Machine-learning estimates for possibly hypothetical materials (not calculations).

1. Ba2MgPt3Ga4 (P-4m2): ML-r²SCAN+rVV10 interband imaginary permittivity ε″ at 2 eV 13
2. HfN4VZr2 (Cmmm): ML-r2SCAN interband imaginary permittivity ε″ at 2 eV 12
3. Mg9Sc12Ni5Sb12Rh2 (P4/mmm): ML-r2SCAN interband imaginary permittivity ε″ at 2 eV 14
4. Mg4Zn3Ga3Au4 (P2/m): ML-r2SCAN interband imaginary permittivity ε″ at 2 eV 16
5. CaYRh2 (P4/mmm): ML-r2SCAN interband imaginary permittivity ε″ at 2 eV 9
6. IrNbNi2 (P4/mmm): ML-r2SCAN interband imaginary permittivity ε″ at 2 eV 50
7. AcHfMg2MoTi2U (P4/mmm): ML-r2SCAN interband imaginary permittivity ε″ at 2 eV 23
8. Al7Ru16Sc8Zn (C2/c): ML-r2SCAN interband imaginary permittivity ε″ at 2 eV 11
9. PPd2 (P4/nmm): ML-r2SCAN interband imaginary permittivity ε″ at 2 eV 15
10. Ni3Y3Zn (Cmcm): ML-r2SCAN interband imaginary permittivity ε″ at 2 eV 18
11. CaLa2YBi4 (P2/m): ML-r²SCAN+rVV10 interband imaginary permittivity ε″ at 2 eV 8
12. Ca2Ge4Sn3Zn (P-4m2): ML-r2SCAN interband imaginary permittivity ε″ at 2 eV 23
13. Al8Hf2Ir (P4/mmm): ML-r2SCAN interband imaginary permittivity ε″ at 2 eV 18
14. Pd4SnSr4 (P4_2/n): ML-r2SCAN interband imaginary permittivity ε″ at 2 eV 11
15. Au2Ba2In5Pt2Sb5 (Immm): ML-r2SCAN interband imaginary permittivity ε″ at 2 eV 22
16. Fe5Nb2Zr (R3m): ML-r2SCAN interband imaginary permittivity ε″ at 2 eV 30
17. Ni3O12Sc4Sr (Im-3): ML-r2SCAN interband imaginary permittivity ε″ at 2 eV 2.1
18. CuGa4Ir3Sr2 (P-4m2): ML-r2SCAN interband imaginary permittivity ε″ at 2 eV 17
19. CdIrO2 (R-3m): ML-r2SCAN interband imaginary permittivity ε″ at 2 eV 4.2
20. Bi2HgPb2 (P4/mbm): ML-r²SCAN+rVV10 interband imaginary permittivity ε″ at 2 eV 28
21. Bi4La2NiZn3 (P-4m2): ML-r2SCAN interband imaginary permittivity ε″ at 2 eV 24
22. FrP6Pd6Rb2 (P-4m2): ML-r2SCAN interband imaginary permittivity ε″ at 2 eV 7
23. AlInTi (F-43m): ML-r2SCAN interband imaginary permittivity ε″ at 2 eV 19
24. CuInSr2 (Fm-3m): ML-r2SCAN interband imaginary permittivity ε″ at 2 eV 10
25. Sr2Ir4GaGe3 (P-4m2): ML-r2SCAN interband imaginary permittivity ε″ at 2 eV 17
26. La3Ni4Sn2Sr9 (Amm2): ML-r2SCAN interband imaginary permittivity ε″ at 2 eV 14
27. La6Ga2IrOsPd (C2/m): ML-r2SCAN interband imaginary permittivity ε″ at 2 eV 18
28. IrNi3 (Pmmn): ML-r2SCAN interband imaginary permittivity ε″ at 2 eV 31
29. Ga4ScTa (Amm2): ML-r2SCAN interband imaginary permittivity ε″ at 2 eV 25
30. NbPdPtRu (I-4m2): ML-r2SCAN interband imaginary permittivity ε″ at 2 eV 37
31. CaInSc2Si8 (P-3m1): ML-r2SCAN interband imaginary permittivity ε″ at 2 eV 21
32. Al2Ga2La (P4/nmm): ML-r2SCAN interband imaginary permittivity ε″ at 2 eV 27